Machine-learning estimates, not calculations

monoclinic HfO2, nearest-neighbour pair of Co at an interstitial site and the La-on-Hf substitution by ML-estimated HSE06 (remark: shallow levels aren't counted) → ε(0/-1) − E_V 4.29 eV
α-quartz GeO2 [P3121], Cu at a site normally held by Ge next to one Si atom in place of a host Ge atom by estimated HSE06 (remark: shallow levels aren't counted) → transition level above valence band (-2/-3) 4.04 eV
germanium-I, vanadium interstitial adjacent to silver at a substitutional site by surrogate HSE → complex binding energy (> 0 is attractive) for neutral pair from neutral constituents 1.93 eV
SiC [P63mc], F on the Si site paired with a Si vacancy, q = -1, 4H by ML-predicted HSE06 → energy barrier for diffusion (excluding formation) 5.47 eV
monoclinic ZrO2 [P21/c], Ag on the Zr sublattice next to one W atom in place of a host Zr atom by estimated HSE06 (remark: shallow levels aren't counted) → ε(+1/0) referenced to the valence band edge 1.27 eV
Si2N2O, Cr(i) [0], orthorhombic by estimated r2SCAN → kinetic barrier to long-range diffusion 0.38 eV
beta-Ga2O3 [C2/m], interstitial Cr next to interstitial F by ML-predicted HSE06 (remark: shallow levels aren't counted) → transition level for +3/+2 relative to the VBM 0.31 eV
cubic BN, Li on B's site next to interstitial K by ML-estimated HSE06 (remark: shallow levels aren't counted) → +1/0 transition level relative to the CBM (downward) 5.29 eV
rutile SnO2 [P42/mnm], first-neighbour pair formed by In substituting for Sn and S occupying one O site by ML-predicted HSE06 (remark: shallow levels aren't counted) → ε(+5/+3) referenced to the valence band edge 0.98 eV
CaF2 [Fm-3m], migration of interstitial I, fluorite-type, charge +1 by estimated r2SCAN → migration energy 1.14 eV
2H-MoS2 [P63/mmc], C_Mo-In_Mo pair by estimated HSE06 (remark: shallow levels aren't counted) → -1/-2 ionization level above the VBM 0.53 eV
bixbyite In2O3 [Ia-3], S substituting for O beside substitutional Mg on the In sublattice by surrogate HSE06 (remark: shallow levels aren't counted) → transition level above valence band (+1/-1) 2.14 eV
silicon, Au_Si-Co_Si pair by ML-estimated HSE06 → equilibrium binding energy at mid-gap 1.35 eV
Co [P63/mmc], Na on Co moving with a neighbouring V_Co, hcp by ML-predicted r2SCAN → energy barrier for diffusion (excluding formation) 1.35 eV
BeO, F on the O site paired with a O vacancy in charge state +1, wurtzite by surrogate HSE06 → hopping barrier for long-range diffusion 4.74 eV
zinc-blende CdTe, first-neighbour pair formed by the Cl_i defect and a single Mo atom replacing Cd by ML-estimated HSE06 (remark: shallow levels aren't counted) → position of the +1/0 level above the VBM 0.33 eV
Cu2O [Pn-3m], N migration by the interstitial mechanism, cuprite, charge -1 by estimated r2SCAN → kinetic barrier to long-range diffusion 1.02 eV
wurtzite ZnO, interstitial Cu and an extra Mn atom between lattice sites on neighbouring sites by ML-estimated HSE06 → binding energy (positive if they attract) (Fermi level at the valence band's top) -1.92 eV
wurtzite GaN [P63mc], first-neighbour pair formed by S at a site normally held by N and an interstitial Cu atom by ML-HSE06 → pair binding energy at total charge 0 0.81 eV
anatase TiO2 [I41/amd], Ga_Ti-Ge_Ti pair by estimated HSE06 → binding energy (positive if they attract) (Ga_Ti(+1) + Ge_Ti(0) → Ga_Ti–Ge_Ti(+1)) 0.21 eV
rock-salt MgO, Sc_Mg-Fe_i complex by ML-HSE06 → binding energy, neutral complex from neutral partners 0.53 eV
2H-WS2, nearest-neighbor pair of substitutional P on the S sublattice and a Ge_W substitution by ML-predicted HSE06 (remark: shallow levels aren't counted) → transition level above valence band (0/-1) 0.26 eV
rhombohedral LaAlO3, Cl interstitial, q = +3 by estimated r2SCAN → kinetic barrier to long-range diffusion 1.98 eV
β-Si3N4, complex of Sn occupying one Si site and substitutional Be on the Si site at nearest-neighbour separation by ML-estimated HSE06 → pair binding energy (Be_Si(0) + Sn_Si(0) → Be_Si–Sn_Si(0)) 0.45 eV